# ML estimates for real and hypothetical materials (not simulated directly)

Task: estimate the ML-HSE06 hybrid DFT result for Zr4NdAc3O14 (space group No. 188) (remark: 4f levels left out).
Answer: estimated VBM–CBM gap 5.18 eV